Estimates, from a fitted model

# ML-estimated thermal conductivity [W/(cm K)]; ML-estimated characteristic Debye temperature [K]; ML-estimated energy of formation [eV per atom]; ML-estimated point of fusion [K]; ML-estimated highest zone-centre phonon frequency [THz]
Hf0.15Ti0.85O2 [P42/mnm, No. 136], 0.0402, 677, -3.3, 2057, 25.3
GaAs0.3Sb0.7, 0.112, 289, -0.27, 1059, 7.50
InAl4Ba6As9, 0.0106, 229, -1.0, 1549, 10.6
Hf2SiO6, 0.069, 520, -3.6, 2466, 29.9
Mg2Ge0.15Si0.85, 0.0433, 559, -0.25, 1329, 8.59
Tm6NiIn2 [P-62m], 0.072, 211, -0.47, 1421, 5.42
AsGeRh, 0.074, 362, -0.46, 1341, 8.76
BiNaCs2Br6, 0.00309, 136, -1.5, 887, 5.38